Estimates only: a machine-learned model predicted what each named method would give, and no value below is a calculation or measurement. Some random noise has been added.

In ML-r2SCAN, the relaxed work of separation associated with the Re(0001)/NbN(001) junction incorporating 5.2 atoms/nm² of N (remark: not checked against measurements) is 2.2 J/m^2.
In the case of an interstitial B atom complexed with O substituting for Si in zinc-blende Si0.5Ge0.5 (F-43m, #216, alloy in an ordered configuration), the association energy (neutral pair from neutral constituents, energy released on pairing) from ML-HSE06 is 4.2 eV.
In the ML-r2SCAN description of a single Ni interstitial where Lu5Si3 meets Si(001) (remark: an idealized interface), the interfacial dopant segregation energy is -1.9 eV.
Method: ML-r²SCAN+rVV10; property: relaxed work of separation (cost per unit area of detaching the film, with the impurity on the more favourable face); structure: Pt(111)/SrF2(110) with H at a dose of 7.1e14 cm^-2 between film and substrate (remark: this method failed a lab check: a work of adhesion's change between two substrates); value: about 0.53 J/m^2.
